Approximate values from a learned model for known or invented materials

When NpO2F2 [Pnma] is calculated with ML-r²SCAN+U, the largest local spin moment inside an integration sphere is 0.88 μB.
When CuSn3 [I41/acd] is calculated with ML-DFT-r2SCAN, the ΔH_f (incl. SOC) is 0.15 eV/atom.
We ran ML-DFT-r2SCAN on Pd2Al5 [Fmmm] and found that its product of bulk resistivity and mean free path (ρ_0λ) along the optimal axis is 12.6 ×10⁻¹⁶ Ω m².
We ran ML-DFT-r2SCAN on Ir4AuGa [F-43m] and found that its interband imaginary permittivity ε″ at 0.75 eV is 79.
When Y2Zr7VZn8 [Cm] is calculated with ML-DFT-r2SCAN, the CIELAB lightness L* is 78.6.
We ran ML-r²SCAN+rVV10 on Pd(111)/KBr(110) (rock salt structure) (remark: this method failed a lab check) and found that its work of adhesion (lesser of the work of separation and twice the metal surface energy) is 0.64 J/m².
When Te2SnSe2S [Cmc21] (at 300 K) is calculated with ML-DFT-r2SCAN, the phonon thermal conductivity is 1.21 W m-1 K-1.
We ran ML-DFT-r2SCAN on NiGa5 [P21/m] and found that its imaginary part of the dielectric function at 633 nm is 38.6.
We ran ML-DFT-r2SCAN on Al28InGa7 [P-31m] and found that its interband imaginary permittivity ε″ at 0.5 eV is 246.
When C14H14CoN8O2 [P21/c] is calculated with ML-r²SCAN+rVV10 shifted to the HSE06 gap, the E_onset (direct absorption, α = 10/μm) is 4.38 eV.
We ran ML-r²SCAN+rVV10 on Li7Mg7Sn7Pt2Rh8 [F-43m] and found that its bulk modulus −V(∂P/∂V) is 105 GPa.
When CuZnGe2O6 [C2/c] is calculated with ML-r²SCAN and HSE06, the total IR intensity is 5871 km/mol.